Calculated results with some random noise added

At the approximate HSE06 level, substitutional Hf on the Si site paired with one Si atom in place of a host N atom at nearest-neighbour distance in β-Si3N4 shows a transition level above valence band (+1/0) of 2.62 eV.